Zr2VFe intermetallic in P4/mmm | ML-r2SCAN | ωp 2.84 eV
Ta3Ru8Sn5 intermetallic in R-3m | ML-r2SCAN | shear modulus G 86 GPa
crystalline Hf3Ti on amorphous ZrO2 with 7 O/nm² between them | ML-r2SCAN (remark: a learned potential made the glass) | work per unit area to separate the interface without relaxation 3.35 J/m2
P-62m Pd2Si(10-10) on P63/mmc Ru(10-10) | ML-r2SCAN+rVV10 (remark: this method failed a lab check) | work of separation 4.30 J/m2
Au3Ba/a-HfO2 stack, interfacial oxygen 7 nm⁻² | ML-r2SCAN (remark: a learned potential made the glass; this method failed a lab check) | effective work function of the metal on the dielectric 4.70 eV
silver indium selenide (AgInSe2) in P63/mmc | ML-r2SCAN (remark: without LO-TO splitting) | highest phonon wavenumber at q = 0 (without LO–TO splitting) 203 1/cm
amorphous SiO2/HfO2 gate stack with 3.6×10¹⁴ cations/cm² in its 50% Ba–50% In oxide dipole layer | ML-r2SCAN (remark: a learned potential made the glass; this method failed a lab check; the HfO2 is largely crystalline) | threshold voltage shift -0.909 V
W in Im-3m, dilute Co solute | ML-r2SCAN | dissolution energy from the elemental solute 1.19 eV
β-Ga2O3/β-Al1.25In0.5Ga0.25O3, strained to β-Al0.5In0.25Ga1.25O3 (010) | an ML model of a dielectric-dependent hybrid+SOC (remark: this method failed a lab check) | barrier height for electrons going from the first layer to the second layer 0.43 eV
Ba2BiSbO6 (10-14) covered by ZrC (100), fit 2 | ML-r2SCAN+rVV10 (remark: this method failed a lab check) | work of separation 1.28 J/m2
Si0.125Ge0.875/Si0.75Ge0.25 on Si0.5625Ge0.4375(001) | ML-HSE06+SOC (remark: this method failed a lab check) | barrier height for holes going from the first layer to the second layer 0.58 eV
RbSbO3 in P-31c | ML-r2SCAN | electronic dielectric constant 3.01
EuMg2 intermetallic in P63/mmc, (10-11) facet | ML-RPBE | RPBE-calculated hydrogen adsorption energy ΔE_H* -0.45 eV
TmHg3 intermetallic in P63/mmc | ML-r2SCAN | B0 73 GPa
CaSi2O5 in P-1, Ca migration by the vacancy mechanism, charge: 2, path: the easiest | ML-r2SCAN on a learned potential's paths | migration energy barrier 3.28 eV
SnAsSe in P-1 | ML-r2SCAN+rVV10 | average lattice thermal conductivity κL at room temperature without isotope scattering (Boltzmann transport equation, r2SCAN) 2.88 W/(m K)